Surrogate-model predictions

Compound  Functional  Ideal work of separation [J/m²]
Cmce Ga(100) on I4/mmm NbGa3(001)  ML-r2SCAN+rVV10  2.3